Values estimated by a neural network for materials that may not exist (not simulated directly)

Compound & Symmetry & Case & Functional & Remark & Result \\
\hline
Ru(0001) in contact with Y$_{2}$O$_{3}$(110) & - & - & ML-r²SCAN+rVV10 with HSE06 band edges & - & E$_{c}$ − E$_{F}$ at the interface 2.41 eV \\
Ce2Ni6Sn3C4 & P-31m & (2-1-15) surface & ML-RPBE & - & RPBE adsorption energy of Cl -1.66 eV \\
Ca(CO3)(O2) & P1 & - & ML-r²SCAN+U+rVV10 & - & predicted E$_{g}$ 3.45 eV \\
BaCaZnF6 & P-31c & at 300 K & ML-DFT-r2SCAN & - & isotopically pure lattice thermal conductivity 1.64 W m-1 K-1 \\
K$_{2}$TlTiCl$_{6}$ & P$\bar{1}$ & - & ML-r²SCAN+U+rVV10 & - & m$_{h}$* 6.3 m_e \\
Mo(110) in contact with Ta$_{2}$O$_{5}$(111) & - & - & ML-r²SCAN+rVV10 with HSE06 band edges & - & E$_{c}$ − E$_{F}$ at the interface 0.82 eV \\
AgSbO3/Sr0.5Pb0.5Sn0.25Ti0.75O3 on BaTiO3(001) & - & - & an ML model of a dielectric-dependent hybrid + SOC & this method failed a lab check & conduction-band offset (Sr$_{0.5}$Pb$_{0.5}$Sn$_{0.25}$Ti$_{0.75}$O$_{3}$ minus AgSbO$_{3}$) 2.08 eV \\
Sn(101)/single-layer phosphorene junction & - & - & ML-r²SCAN+rVV10 & - & unrelaxed work of separation W$_{sep}$ 0.45 J/m^2 \\
β-Al0.25In0.5Ga1.25O3/β-Al1.25In0.5Ga0.25O3 on β-Al0.5Ga1.5O3(001) & - & - & an ML model of a dielectric-dependent hybrid + SOC & this method failed a lab check & valence-band offset (β-Al$_{0.25}$In$_{0.5}$Ga$_{1.25}$O$_{3}$ minus β-Al$_{1.25}$In$_{0.5}$Ga$_{0.25}$O$_{3}$) 0.31 eV \\
YGe$_{3}$N$_{5}$ & P2$_{1}$2$_{1}$2$_{1}$ & substitutional antimony impurity at the germanium site (Sb$_{Ge}$) & ML-r²SCAN with HSE06 band edges & further charges may be stable & (0/−) acceptor level above the valence band 3.01 eV \\
Na$_{2}$MgSiS$_{4}$(20$\bar{1}$) & C2/c & from the bulk band edges & ML-DFT-r2SCAN & - & ionization energy 5.28 eV \\
NaGd$_{2}$Te$_{3}$ & Immm & - & ML-DFT-r2SCAN & - & ΔE$_{f}$ -1.59 eV per atom \\
CsYTe$_{3}$ & Cc & neutral tellurium monovacancy (V$_{Te}$), Te-rich & ML-r²SCAN+rVV10 & - & formation energy E$_{f}$ 0.60 eV \\
SrCO$_{3}$(100) covered by Sr$_{2}$Si(001) & - & - & ML-r²SCAN+rVV10 with HSE06 band edges & - & valence-band offset (Sr$_{2}$Si minus SrCO$_{3}$) 4.85 eV \\
NaGaGe & F$\bar{4}$3m & - & ML-DFT-HSE06 & - & electronic dielectric constant 21.0 \\
C$_{7}$H$_{4}$Ag$_{2}$O$_{6}$Te & P$\bar{1}$ & - & ML-DFT-HSE06 & - & predicted E$_{g}$ 3.27 eV \\
CaTiTeO$_{6}$ & P312 & substitutional chlorine impurity at the oxygen site (Cl$_{O}$) & ML-DD-RSH-CAM & further charges may be stable & (+/0) donor level above the valence band 4.72 eV \\
C$_{5}$H$_{8}$N$_{2}$ & Cc & - & ML-DD-r²SCANH & - & predicted E$_{g}$ 7.25 eV \\
Mg2Co3Sn & R-3m & - & ML-DFT-r2SCAN & - & bulk modulus B 104 GPa \\
In0.0625Ga0.9375As/In0.625Ga0.375P on Ge(001) & - & - & ML-HSE06 + SOC & this method failed a lab check & valence-band offset (In$_{0.0625}$Ga$_{0.9375}$As minus In$_{0.625}$Ga$_{0.375}$P) 0.44 eV \\
SrMgZn$_{17}$ & R$\bar{3}$m & - & ML-DFT-r2SCAN & - & shear elastic modulus 47.3 GPa \\
Si$_{2}$Mo$_{6}$IrO$_{24}$ & P2$_{1}$/c & - & ML-r²SCAN+rVV10 & - & ε(0) 10.8 \\
Si–Y–Zr–O glass (27.8 at.% Si, 3.7 at.% Y, 2.4 at.% Zr and 66 at.% O) & - & - & ML-r²SCAN with HSE06's shift & a learned potential made the glass; this method failed a lab check & predicted Tauc gap 6.13 eV \\
RaCaMnGaBiF$_{12}$ & P4$_{1}$ & - & ML-r²SCAN+U & - & m$_{h}$* 35 m_e \\
Mn$_{3}$Si$_{2}$ & P2$_{1}$/m & - & ML-DFT-r2SCAN & - & predicted E$_{g}$ 0.00 eV \\
largely disordered Mg$_{3}$Os in contact with a-HfSiO$_{4}$ & - & - & ML-DFT-r2SCAN & a learned potential made the glass; this method failed a lab check & eWF 3.71 eV \\
SrAlSi & P$\bar{6}$m2 & paired Al-on-Si and Si-on-Al antisites, charge: 0 & ML-DFT-r2SCAN & - & formation energy of a pair of neighbouring anti-site defects 0.51 eV \\
La$_{3}$Pt$_{2}$Ru$_{3}$ & Cmcm & neutral ruthenium monovacancy (V$_{Ru}$), Ru-rich & ML-DFT-r2SCAN & - & formation energy E$_{f}$ 0.35 eV \\
MgO(100) covered by MgTe(11$\bar{2}$0) & - & - & ML-r²SCAN+rVV10 with HSE06 band edges & - & valence-band offset (MgTe minus MgO) 1.68 eV \\
Si–Al–O–N glass (34.6 at.% Si, 1.1 at.% Al, 51.5 at.% O and 12.9 at.% N) & - & - & ML-r²SCAN+rVV10 & a learned potential made the glass & energy of formation ΔE$_{f}$ -2.50 eV per atom \\
KBiTi$_{2}$O$_{6}$(211) & P4mm & - & ML-DFT-r2SCAN & - & ionization energy 5.94 eV \\
YIrF$_{6}$ & P$\bar{1}$ & - & ML-r²SCAN and HSE06 & - & ε(0) 5.33 \\